# Properties predicted by machine learning (not first-principles results)

compound, space group, system, theory, "average lattice thermal conductivity κL at 300 K without isotope scattering (Boltzmann transport equation, r2SCAN) [W/(m K)]"
MgAs2Zn2, P41212, temperature: 300, ML-r2SCAN+rVV10, 1.9